Machine-learning estimates, not calculations

estimated r2SCAN+rVV10 gives GaSb(100) [F-43m] on a CuAlTe2(001) [I-42d] substrate a work of separation of 1.6 J/m².
estimated r2SCAN+rVV10 predicts that SrAg5(0001) [P6/mmm] on a NbIr(101) [P4/mmm] substrate has a work of separation of 2.7 J/m².
estimated r2SCAN+rVV10 gives YB12(111) [Fm-3m] on a TbHg(111) [Pm-3m] substrate a work of separation of 3.9 J/m².
estimated r2SCAN+rVV10 predicts that TmAu(110) [Pm-3m] on a Pt2Te3(0001) [R-3m] substrate has a work of separation of 1.6 J/m².
estimated r2SCAN+rVV10 predicts that Bi2Te2Se(0001) [R-3m] on a MgCl2(0001) [P-3m1] substrate has a work of separation of 0.2 J/m².
estimated r2SCAN+rVV10 predicts that HfN(100) [Fm-3m] on a Nb5Si3(100) [I4/mcm] substrate has a work of separation of 2.7 J/m².
estimated r2SCAN+rVV10 predicts that BaMg2Bi2(10-11) [P-3m1] on a CuSbS2(001) [Pnma] substrate has a work of separation of 0.6 J/m².
estimated r2SCAN+rVV10 gives RuB2(110) [Pmmn] on a Ni3Se2(10-11) [R32] substrate a work of separation of 1.9 J/m².
estimated r2SCAN+rVV10 gives Mg(0001) bonded to C49-structured TiSi2(001) (remark: this method has passed no lab check, and failed one on pairs that react) a work of separation of 1.8 J/m².
estimated r2SCAN+rVV10 gives Fm-3m HoTe(100) on Pbam Ru5Si3(010) a work of separation of 2.2 J/m².
estimated r2SCAN+rVV10 predicts that Bi(0001) bonded to La2SiO5(100) (remark: this method failed a lab check: a work of adhesion's change between two substrates) has a work of separation of 0.4 J/m².
estimated r2SCAN+rVV10 predicts that YGe(111) [Cmcm] on a PtGe(001) [Pnma] substrate has a work of separation of 2.2 J/m².
estimated r2SCAN+rVV10 predicts that Ca2GeO4(100) [Pnma] on a BaS3(101) [P-42_1m] substrate has a work of separation of 0.7 J/m².
estimated r2SCAN+rVV10 gives Ti5Si3(10-10) [P6_3/mcm] on a Rb2S3(010) [Cmc2_1] substrate (remark: this method failed a lab check: work of separation) a work of separation of 3.3 J/m².
estimated r2SCAN+rVV10 predicts that Nb5B6(010) [Cmmm] on a BP(110) [F-43m] substrate (remark: this method failed a lab check: work of separation) has a work of separation of 3.7 J/m².
estimated r2SCAN+rVV10 gives Pd2B(010) [Pnnm] on an YOF(0001) [R-3m] substrate (remark: this method failed a lab check: work of separation) a work of separation of 0.5 J/m².
estimated r2SCAN+rVV10 predicts that SrBi2O4(100) [C2/m] on a FeP2(101) [Pnnm] substrate has a work of separation of 0.4 J/m².
estimated r2SCAN+rVV10 gives HfIr3(111) [Pm-3m] on an AcH2(111) [Fm-3m] substrate a work of separation of 2.8 J/m².
estimated r2SCAN+rVV10 predicts that Pm-3m RbAu(110) on P-1 Te3SeO8(001) has a work of separation of 0.4 J/m².
estimated r2SCAN+rVV10 gives YSi2(101) [I4_1/amd] on a B13C2(01-12) [R-3m] substrate a work of separation of 3.1 J/m².
estimated r2SCAN+rVV10 predicts that Ti3AlN(110) [Pm-3m] on a MoS2(0001) [P6_3/mmc] substrate (remark: this method failed a lab check: work of separation) has a work of separation of 2.2 J/m².
estimated r2SCAN+rVV10 predicts that ZrSi2(010) [Cmcm] on a Sb2Te(0001) [P-3m1] substrate has a work of separation of 1.5 J/m².
estimated r2SCAN+rVV10 predicts that Ce(111) bonded to OsB2(110) (remark: this method has passed no lab check, and failed one on pairs that react) has a work of separation of 3.7 J/m².
estimated r2SCAN+rVV10 predicts that TiGe2(001) [Fddd] on a Ge2ON2(100) [Cmc2_1] substrate (remark: this method failed a lab check: work of separation) has a work of separation of 2.7 J/m².